Estimated by a model fitted to DFT

crystal; functional; remark; work of separation [J/m²]
monoclinic HfTe3(001) deposited on cubic Na2S(111); surrogate r2SCAN+rVV10; this method failed a lab check: work of separation; 0.3
hexagonal Mg(0001) deposited on cubic YPt3(111); surrogate r2SCAN+rVV10; -; 2.6
cubic PdSb2(110) deposited on cubic ZnS(110); surrogate r2SCAN+rVV10; this method failed a lab check: work of separation; 0.8
tetragonal Ni2B(211) deposited on tetragonal CuGaS2(110); surrogate r2SCAN+rVV10; this method failed a lab check: work of separation; 1.8